Estimated by a model fitted to DFT

Compound, Space group, Case, Functional, Result
wurtzite AlN, P63mc, 1NN complex of substitutional Ga on the Al site with the Fe-on-Al substitution, estimated HSE06, binding energy (positive if they attract) (Fe_Al(+1) + Ga_Al(0) → Fe_Al–Ga_Al(+1)) 0 eV
2H-MoS2, -, one P atom in place of a host Mo atom adjacent to Ca at a site normally held by Mo, estimated HSE06, binding energy of the -2 complex 0.57 eV
α-Al2O3, -, N_i defect as a nearest neighbour of an interstitial Ni atom, estimated HSE06, association energy for N_i(+2) + Ni_i(+3) → N_i–Ni_i(+5) -1.73 eV
MgO, Fm-3m, substitutional Ga on the Mg site adjacent to an extra K atom between lattice sites, surrogate HSE06, binding energy (positive if they attract) (between neutral defects) 1.87 eV
rhombohedral LaAlO3, -, Be on La's site next to Sc on Al's site, surrogate HSE06, stabilization energy of the pair in Be_La(+2) + Sc_Al(0) → Be_La–Sc_Al(+2) 0.72 eV
monoclinic HfO2, P21/c, 1NN complex of Al occupying one Hf site with Re at a site normally held by Hf, surrogate HSE06, "complex binding energy, Al_Hf(-1) + Re_Hf(-1) → Al_Hf–Re_Hf(-2) -0.05 eV"
CuAu-I ordered InGaAs2, P-4m2, "C on As's site next to Cu on In's site, an ordered alloy", estimated HSE06, binding energy associated with C_As(-1) + Cu_In(-1) → C_As–Cu_In(-2) -0.49 eV
bixbyite Y2O3, -, Zr_Y-Cu_i pair, ML-estimated HSE06, binding energy (positive if they attract) (Zr_Y(+1) + Cu_i(-1) → Zr_Y–Cu_i(0)) 0.74 eV
monoclinic ZrO2, -, Ta on Zr's site next to Ti on Zr's site, surrogate HSE06, binding energy (positive if they attract) (Ta_Zr(+1) + Ti_Zr(+1) → Ta_Zr–Ti_Zr(+2)) -0.1 eV
cubic diamond (C), -, substitutional Mg on the C sublattice paired with substitutional Pt on the C sublattice, ML-predicted HSE06, binding energy associated with Mg_C(+1) + Pt_C(0) → Mg_C–Pt_C(+1) 6.11 eV
β-Ga2O3, -, Cl_i-Ni_i pair, estimated HSE06, charge-conserving binding energy for Cl_i(+1) + Ni_i(+1) → Cl_i–Ni_i(+2) 0.01 eV
sphalerite ZnSe, -, Cl_i-Mn_i complex, surrogate HSE06, E_B (neutral) 1.99 eV
zinc-blende GaAs, F-43m, Na on Ga's site next to S on As's site, ML-estimated HSE06, binding energy (positive if they attract) (between neutral defects) 2.27 eV
HfZrO4, Pc, "As_O-Ti_Zr complex, an ordered alloy", ML-estimated HSE06, energy gain upon As_O(-1) + Ti_Zr(0) → As_O–Ti_Zr(-1) 0.66 eV
wurtzite GaN, -, 1NN complex of Cu on the Ga sublattice with an extra Li atom between lattice sites, ML-estimated HSE06, binding energy (positive if they attract) (Cu_Ga(-1) + Li_i(+1) → Cu_Ga–Li_i(0)) 0.89 eV
diamond cubic Si, Fd-3m, single O interstitial immediately neighbouring an extra Ni atom between lattice sites, ML-HSE06, reaction energy gain for Ni_i(0) + O_i(0) → Ni_i–O_i(0) 0.36 eV
diamond-cubic Ge, Fd-3m, Sn on Ge's site next to interstitial N, ML-estimated HSE06, binding energy (positive if they attract) (Sn_Ge(0) + N_i(+1) → Sn_Ge–N_i(+1)) 0.22 eV
4H-SiC, -, interstitial Li in the first coordination shell of a vacancy left by a missing Si atom, ML-HSE06, pair binding energy (v_Si(0) + Li_i(+1) → v_Si–Li_i(+1)) 1.35 eV
bixbyite In2O3, -, Nb on In's site next to interstitial Mn, ML-estimated HSE06, fixed-charge binding energy for Nb_In(+2) + Mn_i(+3) → Nb_In–Mn_i(+5) -1.7 eV
BN, F-43m, nearest-neighbour pair of the Ca-on-B substitution and the In_B substitutional defect, ML-predicted HSE06, binding energy (Fermi level at mid-gap) -0.13 eV
fluorite CaF2, -, vacancy on the F site beside Y substituting for Ca, surrogate HSE06, binding energy (positive if they attract) (Fermi level at the conduction band's bottom) 0.09 eV
sphalerite (ZnS), -, nearest-neighbor pair of a Fe atom at an interstitial site and O replacing a S atom, ML-HSE06, binding energy (positive if they attract) (between neutral defects) 0.33 eV
InGaZnO4, P2/m, "gallium vacancy beside germanium substituting for indium, an ordered alloy", surrogate HSE06, fixed-charge binding energy (q = +3) 0.47 eV
alpha-quartz SiO2, -, complex of an interstitial Be atom and Sr occupying one Si site at nearest-neighbour separation, ML-HSE06, fixed-charge binding energy for Sr_Si(-2) + Be_i(+1) → Sr_Si–Be_i(-1) 3.32 eV
"zircon, ZrSiO4", -, P at a site normally held by Si adjacent to an interstitial Ni atom, ML-predicted HSE06, neutral complex dissociation energy 1.01 eV